Estimates from a network trained on simulations for materials that may not exist.

Al0.625In0.375P/Ga0.375In0.625As grown on GaAs(001) was studied in ML-HSE06+SOC, where its estimated band gap of the second layer equals 0.596 eV.